Estimates for ideal, clean interfaces

Task: estimate the ML-r²SCAN+rVV10 result for the Fd-3m HfW2(110)/F-43m GaSb(110) interface (remark: this method failed a lab check: work of separation).
Answer: work of separation 3.01 J/m²

Q: What does ML-r²SCAN+rVV10 give for the Fd-3m LaPt2(111)/P-4m2 AlGaAs2(100) [zincblende (110)] interface (remark: this method failed a lab check: work of separation)?
A: The work of separation is 1.89 J/m².

Q: What does ML-r²SCAN+rVV10 give for the P6/mmm NbAu2(10-10)/Im-3m Nb(110) interface?
A: The work of separation is 4.79 J/m².

Task: estimate the ML-r²SCAN+rVV10 result for Fm-3m Ir(100) on Pnma YScO3(100) (remark: this method failed a lab check: work of separation).
Answer: work of separation 2.04 J/m²

Task: estimate the ML-r²SCAN+rVV10 result for a film of Ce(111) on SiO2(100) (rutile type) (remark: this method failed a lab check: a work of adhesion's change between two substrates).
Answer: work of separation 1.28 J/m²

Task: estimate the ML-r²SCAN+rVV10 result for P63/mmc Nb2AlC(0001) on Cmcm YGe3(001).
Answer: work of separation 3.77 J/m²

Q: What does ML-r²SCAN+rVV10 give for F-43m ZnSe(110) on Fm-3m LuN(100)?
A: The work of separation is 0.53 J/m².

Task: estimate the ML-r²SCAN+rVV10 result for the Fm-3m NbN(100)/P-421c Pd4S(001) interface.
Answer: work of separation 2.84 J/m²

Q: What does ML-r²SCAN+rVV10 give for Pm-3m RuAl(100) on P6/mmm LaGa2(0001)?
A: The work of separation is 4.88 J/m².

Q: What does ML-r²SCAN+rVV10 give for the P-3m1 ZrTe2(0001)/Ibam Ti6Ge5(010) interface?
A: The work of separation is 0.8 J/m².

Task: estimate the ML-r²SCAN+rVV10 result for the P63/mmc Ti2GaN(0001)/Pm-3m Cu3Au(100) interface.
Answer: work of separation 4.59 J/m²

Task: estimate the ML-r²SCAN+rVV10 result for the P42/nmc HgI2(001)/P-3m1 PtS2(0001) interface.
Answer: work of separation 0.24 J/m²

Q: What does ML-r²SCAN+rVV10 give for a film of Sn(100) on SiO2(101) (α-cristobalite type) (remark: this method failed a lab check: a work of adhesion's change between two substrates)?
A: The work of separation is 0.26 J/m².

Q: What does ML-r²SCAN+rVV10 give for the Pm-3m CsPbBr3(110)/I4/mmm Na2HgO2(001) interface?
A: The work of separation is 0.2 J/m².

Task: estimate the ML-r²SCAN+rVV10 result for the Im-3m V(110)/Pmmm KAuO2(001) interface (remark: this method failed a lab check: work of separation).
Answer: work of separation 0.32 J/m²

Task: estimate the ML-r²SCAN+rVV10 result for Fm-3m Cu(100) on Pm-3m ErMg(100).
Answer: work of separation 2.83 J/m²

Task: estimate the ML-r²SCAN+rVV10 result for the P63/mmc Tc(10-10)/P63/mmc Cr2AlC(10-10) interface.
Answer: work of separation 3.6 J/m²

Task: estimate the ML-r²SCAN+rVV10 result for the I4/mmm K2MgH4(001)/Pbam Bi2Al4O9(001) interface.
Answer: work of separation 0.45 J/m²

Q: What does ML-r²SCAN+rVV10 give for the Pm-3m CoAl(100)/Pnma ZrPtGe(101) interface?
A: The work of separation is 4.83 J/m².

Task: estimate the ML-r²SCAN+rVV10 result for the P4/mmm K2PdCl4(001)/I4/mmm Ca4As2O(001) interface.
Answer: work of separation 0.66 J/m²

Task: estimate the ML-r²SCAN+rVV10 result for the Pm-3n W(110)/P42/mmc PtS(101) interface (remark: this method failed a lab check: work of separation).
Answer: work of separation 3.45 J/m²

Q: What does ML-r²SCAN+rVV10 give for a film of CoAl(110) on W-ended CuAl2-structured W2B(001) (remark: this method has passed no lab check, and failed one on pairs that react)?
A: The work of separation is 5.12 J/m².

Q: What does ML-r²SCAN+rVV10 give for the I4/mmm Y2BiO2(103)/I4/mmm NbGa3(112) interface?
A: The work of separation is 1.42 J/m².

Task: estimate the ML-r²SCAN+rVV10 result for the Pm-3m NdZn(100)/Pm-3m PrHg(100) interface.
Answer: work of separation 2.87 J/m²